Estimated by a model fitted to DFT

B2 TbZn (110)/rhombohedral BaSnF₆ (011̄2) interface
functional: ML-estimated r²SCAN+rVV10
remark: this method failed a lab check: work of separation
work of separation: 2.5 J/m^2

rhombohedral PdCoO₂ (011̄2)/hexagonal Ta₃AlC₂ (0001) interface
functional: ML-estimated r²SCAN+rVV10
work of separation: 3.9 J/m^2

tetragonal FePt (001)/orthorhombic Bi₂MoO₆ (100) interface
functional: ML-estimated r²SCAN+rVV10
remark: this method failed a lab check: work of separation
work of separation: 2 J/m^2

R-3m MgB9N(0001) on R-3 La4Ti3O12(0001)
functional: ML-estimated r²SCAN+rVV10
work of separation: 1.2 J/m^2

orthorhombic perovskite SrNbO₃ (101)/B2 ThTe (100) interface
functional: ML-estimated r²SCAN+rVV10
work of separation: 3.3 J/m^2

orthorhombic SiSe₂ (110)/orthorhombic Sr₂Ta₂O₇ (010) interface
functional: ML-estimated r²SCAN+rVV10
work of separation: 0.2 J/m^2

tetragonal Hf₃Ge₂ (100)/face-centered cubic Au (110) interface
functional: ML-estimated r²SCAN+rVV10
work of separation: 3.7 J/m^2

rhombohedral BaSnF₆ (112̄0)/anti-K2NiF4-type Ca₄P₂O (001) interface
functional: ML-estimated r²SCAN+rVV10
work of separation: 0.5 J/m^2

tetragonal ZrAl₃ (101)/hexagonal V₂AlC (0001) interface
functional: ML-estimated r²SCAN+rVV10
work of separation: 3.7 J/m^2

orthorhombic Ag₂GeO₃ (011)/tetragonal InGaSb₂ (100) [zincblende (110)] interface
functional: ML-estimated r²SCAN+rVV10
work of separation: 1.5 J/m^2

rhombohedral InSe (0001)/tetragonal SrMoO₄ (101) interface
functional: ML-estimated r²SCAN+rVV10
work of separation: 0.3 J/m^2

NaCl-type HoS (100)/tetragonal Y₂BiO₂ (101) interface
functional: ML-estimated r²SCAN+rVV10
work of separation: 1.1 J/m^2

orthorhombic IrGe (011)/orthorhombic Ag₂BaSnSe₄ (001) interface
functional: ML-estimated r²SCAN+rVV10
remark: this method failed a lab check: work of separation
work of separation: 0.8 J/m^2

cubic Nb₃Sn (110)/orthorhombic Bi₂SiO₅ (100) interface
functional: ML-estimated r²SCAN+rVV10
remark: this method failed a lab check: work of separation
work of separation: 3.8 J/m^2

Fe (110) bonded to InTaO₄ (1̄11)
functional: ML-estimated r²SCAN+rVV10
remark: this method failed a lab check: a work of adhesion's change between two substrates
work of separation: 1.7 J/m^2

cubic Laves phase LuIr₂ (111)/CdI2-type PdTe₂ (0001) interface
functional: ML-estimated r²SCAN+rVV10
work of separation: 2.5 J/m^2